Please note that all values here are machine-learned estimates of the indicated method's results, not actual calculations or measurements. Some random noise has been added.

With exchange and correlation described by ML-estimated r2SCAN, the relaxed work of adhesion for Ca(001) in contact with aluminium diboride-type ScB2(10-11) across an interface containing B at an areal density of 2.4 nm^-2 (remark: not checked against measurements) is 1.60 J/m2.
According to ML-estimated HSE06, the pairing energy (isolated neutral defects minus neutral pair, positive if bound) for a complex of a monovacancy and interstitial Au at nearest-neighbour separation in germanium equals 3.1 eV.
Within ML-estimated HSE06, the defect-defect binding energy for a single S vacancy as a nearest neighbour of substitutional Mo on the Zn site in ZnS (remark: all defects neutral) comes to 1.2 eV.
If you need the defect binding energy (pair and separate parts all uncharged, positive means bound) for one Ba atom in place of a host Sr atom next to a vacancy on the Ti sublattice in tetragonal SrTiO3, ML-estimated HSE06 gives about 0.5 eV.
With the ML-estimated r2SCAN functional, the work of separation (relaxed, with the impurity staying on whichever surface gives the lower energy) for Fe(110) on BaO-ended BaTiO3(001) (cubic perovskite structure) with 3.2 atoms/nm² of O where the two meet (remark: not checked against measurements) works out to 0.0 J/m2.
For the first-neighbour pair formed by the Zn_Si substitutional defect and a substitutional Ca atom in silicon, the ML-estimated HSE06 pair stabilization energy (energy saved by combining two neutral defects into a neutral complex) is 1.98 eV.
Q: What is the ML-estimated HSE06 binding energy (neutral pair relative to its separate neutral parts, positive if bound) for SiGe, ordered as zinc blende (the real alloy is random) containing the Co_Si substitutional defect and interstitial S as nearest neighbours? A: about 1.7 eV.
ML-estimated HSE06 predicts the pair binding energy (energy of the isolated neutral defects minus that of the neutral pair) for interstitial Zr and Li occupying one Ge site on neighbouring sites in Ge (Fd-3m) to be 2.6 eV.
Question: For interstitial Pd at the interface that Si(001) forms with ScZn (relaxed from COD 1527719) (remark: an idealized interface), what is the bulk-to-interface segregation energy in ML-estimated r2SCAN? Answer: -2.5 eV.
For a system consisting of one B atom in place of a host Ge atom at the interface between PdGe (MnP type) and Ge(001) (remark: an idealized interface), the ML-estimated r2SCAN best-site segregation energy (interface minus semiconductor interior) is -0.55 eV.
